Machine-learning estimates, not calculations

We ran ML-predicted r2SCAN+rVV10 on CdSnAs2(101) with a Pb(111) overlayer (remark: this method failed a lab check: work of separation) and found that its W_sep is 0.73 J/m2.
We ran ML-predicted r2SCAN+rVV10 on R32 Ni3S2(01-12) on Pm-3m KZnF3(110) (remark: this method failed a lab check: work of separation) and found that its W_sep is 0.81 J/m2.
We ran ML-predicted r2SCAN+rVV10 on PbSe(110) with a TaTe2(20-1) overlayer (remark: this method failed a lab check: work of separation) and found that its W_sep is 0.44 J/m2.
When Cmcm SrSn(010) on P21/c Ba2Bi2O5(10-1) is calculated with ML-predicted r2SCAN+rVV10 (remark: this method failed a lab check: work of separation), the W_sep is 0.83 J/m2.